C13 Nb12 (C2/m), (110) surface by an ML model of the study of adsorption in HSE06+D4 (starting from r²SCAN's structures) => CO adsorption energy (HSE06+D4) -1.4 eV
Bi1 Ni1 Zr2 (P21/m) by ML-r2SCAN meta-GGA => plasma energy 2.7 eV
Ti6Mn4NbW3 (Amm2), (100) surface by an ML model of the study of adsorption in HSE06+D4 (starting from r²SCAN's structures) => CO adsorption energy (HSE06+D4) -3.5 eV
Mn3 Si1 Y2 (R-3m), neutral Mn monovacancy, Mn-rich by ML-r2SCAN meta-GGA => formation energy E_f 1.3 eV
As1 Cl1 Cu2 O4 (P21/m) by ML-r²SCAN and HSE06 => static εr 8
Ag1 Bi1 O6 Y2 (R3) by ML-r2SCAN meta-GGA => electron effective mass m* 0.6 m_0
bilayer GaMgTe by ML-r²SCAN+rVV10 (remark: this method failed a lab check) => work of separation 0.26 J m⁻²
YNa2 (Immm), (011) surface by ML-r2SCAN meta-GGA => work function φ 2.7 eV